At the ML-DFT-HSE06 level, Ba3GeO (P63cm) shows an estimated bandgap energy of 0.7 eV. According to ML-DFT-HSE06, HO₅PSn (No. 39) has an estimated bandgap energy of 5.0 eV. According to ML-GW (G₀W₀@HSE06), BaCdCu₂O₂Se (No. 176) has an estimated bandgap energy of 1.9 eV. According to ML-DFT-HSE06, Cd₂InRbS₄ (No. 155) has an estimated bandgap energy of 2.7 eV. According to ML-DFT-HSE06, C₃H₁₂GaP (No. 11) has an estimated bandgap energy of 6.4 eV. At the ML-DFT-HSE06 level, Al₂As₂CaGe₂ (No. 166) shows an estimated bandgap energy of 0.6 eV. At the ML-DFT-HSE06 level, LaF2 (I4/mmm) shows an estimated bandgap energy of 0.0 eV. At the ML-DFT-HSE06 level, SSeSr (No. 62) shows an estimated bandgap energy of 1.7 eV. At the ML-DFT-HSE06 level, ordered Hf₀.₂Zr₀.₄Ti₀.₄Se₂ (No. 12) shows an estimated bandgap energy of 0.6 eV. According to ML-GW (G₀W₀@r²SCAN), copper(II) orthovanadate (No. 166) has an estimated bandgap energy of 1.9 eV. According to ML-GW (G₀W₀@HSE06), As₂Sb₃Se₆ (No. 166) has an estimated bandgap energy of 0.3 eV. At the ML-QSGW level, CrLa₄N₇Sc₂ (No. 2) shows an estimated bandgap energy of 1.5 eV. At the ML-DFT-HSE06 level, Ca₂N₃SnTl (No. 62) shows an estimated bandgap energy of 1.7 eV. According to ML-DFT-HSE06, O₇SnZr₃ (No. 11) has an estimated bandgap energy of 3.4 eV. At the ML-DFT-HSE06 level, Sr2NiGe3Si4 (P-4m2) shows an estimated bandgap energy of 0.0 eV. At the ML-DFT-HSE06 level, MoP₂Pt (No. 26) shows an estimated bandgap energy of 0.0 eV.